# Machine-learning estimates for known or invented materials (not first-principles results)

Task: estimate the ML-r²SCAN result for SiGe(110) with a CaMg2 overlayer.
Answer: interfacial energy γ -0.17 J/m²

Q: What does ML-r²SCAN give for a neutral As-site vacancy in La8Mg4As3Sn [P4/mmm] (As-rich limit)?
A: The E_form is 4.21 eV.

Q: What does ML-r²SCAN give for kesterite copper magnesium tin sulfide?
A: The isotropic average of the lattice thermal conductivity tensor at room temperature without isotopic disorder (phonon Boltzmann equation, r2SCAN meta-GGA) is 5.8 W/(m·K).

Q: What does ML-r²SCAN with HSE06 band edges give for a substitutional Pd impurity at the In site in CaFe2O4-type strontium indium oxide (remark: further charges may be stable)?
A: The charge-state transition level (+1/0) referenced to the VBM is 2.04 eV.

Task: estimate the ML-r²SCAN+rVV10 result for Na2CdSe2(11-20) [P3m1].
Answer: surface formation energy 0.48 J/m²

Q: What does ML-r²SCAN give for Na2AuSb [Cmcm]?
A: The bulk elastic modulus is 27.8 GPa.

Q: What does ML-r²SCAN+rVV10 give for Cu2HfI6(1-11) [P-1] (from the bulk band edges)?
A: The ionization potential is 5.63 eV.

Q: What does ML-HSE give for Sn9O22 [P21/m]?
A: The estimated bandgap energy is 2.25 eV.